Output of a DFT surrogate (not calculations).

CaGdSiN3 (Cmce) was studied in ML-HSE06, where its estimated band gap Eg equals 3.09 eV.
Within ML-HSE06, Sc2Hf14Ga5C10Br (Pm) is found to have an estimated band gap Eg of 0.00 eV.
Within ML-HSE06, Nb2(BiSe4)3 (R-3c) is found to have an estimated band gap Eg of 0.00 eV.
Within ML-GW (G₀W₀@r2SCAN), CdGaAlSiAs4 (P-421m) is found to have an estimated band gap Eg of 1.69 eV.
Li8Sc2Nb3VFe6 (I41/a) was studied in ML-HSE06, where its estimated band gap Eg equals 0.00 eV.
Within ML-HSE06, CaLa5Zr7NiIr4Pt8 (R-3m) is found to have an estimated band gap Eg of 0.00 eV.
Within ML-HSE06, In17O21N3 (C2) is found to have an estimated band gap Eg of 1.50 eV.
Within ML-HSE06, AgBiGeTe4 (I-4) is found to have an estimated band gap Eg of 0.88 eV.
Within ML-HSE06, BaSrScNiAsO3 (P4/nmm) is found to have an estimated band gap Eg of 0.00 eV.
Ca2AgBiTe4 (P2/m) was studied in ML-HSE06, where its estimated band gap Eg equals 1.27 eV.
Within ML-HSE06, Sc2AgBr8 (C2/m) is found to have an estimated band gap Eg of 1.12 eV.
Rb2AuI5 (I4mm) was studied in ML-HSE06, where its estimated band gap Eg equals 0.78 eV.
Dy10Sc5Te5As3S10 (C2/m) was studied in ML-HSE06 (remark: 4f levels left out), where its estimated band gap Eg equals 0.00 eV.
Bi6TeC3O14 (Fddd) was studied in ML-HSE06, where its estimated band gap Eg equals 2.04 eV.
NaMgF3 (Pnma) was studied in ML-DD-RSH-CAM, where its estimated band gap Eg equals 11.26 eV.
Within ML-HSE06, C2H8N4O6Zn (P-1) is found to have an estimated band gap Eg of 5.81 eV.
Within ML-HSE06, Li3P11 (Cm) is found to have an estimated band gap Eg of 1.86 eV.
Within ML-HSE06, Zn3TiO5 (Pc) is found to have an estimated band gap Eg of 3.56 eV.
Within ML-DD-r2SCANH, LiBC (P4/nmm) is found to have an estimated band gap Eg of 1.65 eV.
Within ML-HSE06, FeAuRh4 (Pmmm) is found to have an estimated band gap Eg of 0.00 eV.
Within ML-DD-RSH-CAM, Ca12Be17O29 (F-43m) is found to have an estimated band gap Eg of 7.14 eV.
Within ML-HSE06, Si22H22AuN8F4 (P-1) is found to have an estimated band gap Eg of 1.81 eV.
Within ML-HSE06, SrYTeO6 (P-31c) is found to have an estimated band gap Eg of 0.00 eV.
Within ML-HSE06, Ag24(AsS4)7(PS4) (R3) is found to have an estimated band gap Eg of 1.62 eV.